Learned estimates of DFT results for known or invented materials

| Compound | Symmetry | Theory | Predicted bandgap [eV] |
|---|---|---|---|
| In3Zr2Sr8F33 | P2/c | ML-HSE06 | 7.37 |